Machine-learning estimates, not calculations

We ran surrogate r2SCAN on Cr_int [0] in Y3Al5O12 (garnet) and found that its rate-limiting migration barrier is 0.82 eV.

We ran ML-estimated HSE06 on Ni on interstitial sites [+2] in Si (diamond-cubic) and found that its rate-limiting migration barrier is 0.62 eV.

When niobium migration by the interstitial mechanism in SnO2 (space group P42/mnm) (rutile, charge +5) is calculated with ML-HSE06, the activation energy for migration is 1.15 eV.

We ran surrogate r2SCAN on Cu migration by the vacancy mechanism in SiC (space group F-43m) (3C, on C's site, paired with a vacancy of C, charge +1) and found that its hopping barrier for long-range diffusion is 4.83 eV.

We ran estimated r2SCAN on Ca on interstitial sites carrying total charge +2 in cuprite Cu2O and found that its migration enthalpy is 0.55 eV.

When Cr_int carrying total charge +1 in wurtzite ZnO is calculated with ML-predicted r2SCAN, the migration barrier is 0.64 eV.

When La migration by the interstitial mechanism in BN (space group P63/mmc) (hexagonal, charge +3) is calculated with surrogate HSE06, the migration barrier is 0.98 eV.

We ran ML-predicted HSE06 on Hf_i carrying total charge +4 in Sc2O3 (space group Ia-3) (bixbyite) and found that its energy barrier for diffusion (excluding formation) is 2.37 eV.